Rough figures, taken from calculations and perturbed at random.

Note on a crystalline molybdenum/amorphous zirconia gate stack (remark: a learned potential made the glass): unrelaxed work of separation with approximate r2SCAN meta-GGA is 2.83 J/m².
As for a HfNi/amorphous alumina gate stack (remark: a learned potential made the glass), the unrelaxed work of separation with approximate r2SCAN meta-GGA comes out at about 2.4 J/m².
If approximate r2SCAN meta-GGA is used for an Ag$_{3}$Zn/amorphous hafnium silicate gate stack (remark: a learned potential made the glass), the resulting unrelaxed work of separation is about 0.11 J/m².
Approximate r2SCAN+rVV10 predicts the unrelaxed work of separation for single-layer hafnium diselenide on a cobalt(0001) electrode to be 0.9 J/m².
If you need the unrelaxed work of separation for single-layer indium monoselenide on a Td-WTe$_{2}$ electrode, approximate r2SCAN+rVV10 gives about 0.57 J/m².
When single-layer bismuth selenide on a Ti$_{2}$CCl$_{2}$ electrode is treated with approximate r2SCAN+rVV10, the unrelaxed work of separation is 0.2 J/m².
Turning to single-layer bismuth selenide on a ruthenium dioxide (110) electrode, the approximate r2SCAN+rVV10 unrelaxed work of separation amounts to about 0.06 J/m².
The table lists the approximate r2SCAN+rVV10 unrelaxed work of separation for monolayer α-In2Se3 (tetrahedral In down) on Al(111) as about 0.81 J/m².
With the approximate r2SCAN meta-GGA functional, the unrelaxed work of separation for crystalline Nb3Al on amorphous HfO2 with 2 O/nm² between them (remark: a learned potential made the glass) works out to about 2.75 J/m².
We consider a crystalline HfTaN$_{2}$/amorphous zirconia gate stack (remark: a learned potential made the glass), for which the approximate r2SCAN meta-GGA unrelaxed work of separation is about 1.53 J/m².
The unrelaxed work of separation for single-layer bismuth oxyiodide on a hafnium(0001) electrode, according to approximate r2SCAN+rVV10, is about 0.85 J/m².
We report the approximate r2SCAN+rVV10 unrelaxed work of separation for single-layer indium monoselenide on a Ta$_{2}$Se electrode as 0.1 J/m².
This section concerns monolayer ZrS2 on Pt(111), whose unrelaxed work of separation in approximate r2SCAN+rVV10 is 1.05 J/m².
For monolayer HfS2 on Mo(111), the unrelaxed work of separation expected from approximate r2SCAN+rVV10 is about 1.9 J/m².
Our approximate r2SCAN meta-GGA estimate of the unrelaxed work of separation for largely disordered CdZr on amorphous Al2O3 with 7 O/nm² between them (remark: a learned potential made the glass) is 2.62 J/m².
